Values estimated by a neural network for real and hypothetical materials (not calculations)

ML-r²SCAN with HSE06 band edges predicts that the AlN(000-1)/CoSn2 interface (remark: this method failed a lab check) has an electron Schottky barrier of 3.3 eV. ML-HSE06+SOC gives the ZnS0.4375Se0.5625/AlAs0.0625P0.9375 heterojunction on a (001) GaAs substrate (remark: this method failed a lab check) a conduction band offset of AlAs0.0625P0.9375 with respect to ZnS0.4375Se0.5625 of -0.3 eV. ML-r²SCAN gives BaSrGdNpO6 [Cm, no. 8] a static relative permittivity of 23. ML-r²SCAN predicts that the Si(110)/IrTe2 interface has an interfacial energy of 0.3 J m⁻². ML-r²SCAN+rVV10 gives monolayer Bi2Se3 on Mo(110) a work per unit area to rigidly separate the interface of 4.8 J m⁻². ML-r²SCAN gives the gallium zirconium nitride GaZr8N4 [I4/m, no. 87] a bulk modulus B0 of 157 GPa. ML-r²SCAN predicts that a (102)-oriented surface of C12H13BrO3 [P21, no. 4] has an E_surf of 0.1 J m⁻². ML-r²SCAN predicts that amorphous Si51Sc17La16Al16 oxide (remark: a learned potential made the glass) has a predicted band gap including tail states of 4.4 eV. ML-r²SCAN gives FrGdSF2 [Cmcm, no. 63] a conduction-band effective mass of 2.1 m_e. ML-r²SCAN+U and HSE06 predicts that the platinum titanium chloride PtTiCl6 [Fdd2, no. 43] has an ε∞ of 3.8. an ML model of a learned potential predicts that non-crystalline Y0.43Si0.36Ta0.21O1.89 has a mass density ρm of 4.9 g/cc. ML-r²SCAN+rVV10 with HSE06 band edges gives tetragonal Si3Ge(112) [diamond structure (110)] covered by hexagonal ZrNi3(10-11) (remark: this method failed a lab check) an electron Schottky barrier of 0.4 eV. ML-r²SCAN gives RbLa3Hf4Ta2Te2O24 [P-3, no. 147] a formation energy of -3.0 eV per atom. ML-RPBE gives a (10-10)-oriented surface of protactinium copper germanide PaCuGe [P63/mmc, no. 194] a RPBE adsorption energy of O of -2.5 eV. ML-r²SCAN predicts that a (0001)-oriented surface of Sc(OH)3 (scandium(III) hydroxide) [P63/m, no. 176] has an E_surf of 0.2 J m⁻². ML-r²SCAN+rVV10 with HSE06 band edges gives tetragonal FeGa3(111) covered by orthorhombic Cu2SnTe3(121) (remark: this method failed a lab check) an electron Schottky barrier of 0.4 eV. ML-r²SCAN with HSE06 band edges gives Sb-site C (C(Sb)) in RuSb2 (ruthenium diantimonide) [Pnnm, no. 58] (Δμ at the growth limit of lowest defect ΔHf) (remark: further charges may be stable) an E_form (EF at midgap) of 4.0 eV. an ML model of the study of a defect (r²SCAN, against HSE06's band edges, with one trapped carrier's self-interaction removed) predicts that a H interstitial defect (H(i)) in MgLaRhTiO6 [P21/m, no. 11] (remark: further charges may be stable) has a ΔEf of the defect at midgap under optimal growth conditions for its formation of 1.3 eV. ML-r²SCAN+rVV10 predicts that Pd(111) bonded to ZrN(110) (remark: this method failed a lab check) has a work of separation W_sep of 3.9 J m⁻². ML-r²SCAN predicts that RbSrAsO3 [P3, no. 143] has a formation energy of -2.2 eV per atom. ML-r²SCAN, quasi-harmonic to first order predicts that CsCuO [P21/c] has a direction-averaged linear expansion coefficient αL(300 K) computed with the r2SCAN functional of 20 10⁻⁶/K. ML-r²SCAN with HSE06's shift gives amorphous La54Co46 oxide (remark: a learned potential made the glass; this method failed a lab check) a predicted Tauc gap of 4.0 eV. ML-r²SCAN gives the Co-Cu-Be-Mg compound Co3CuBeMg3 [R3, no. 146] a formation energy of 0.0 eV per atom. ML-r²SCAN predicts that the Au-Pd compound Au8Pd [I4/mmm, no. 139] has a predicted E_gap of 0.0 eV.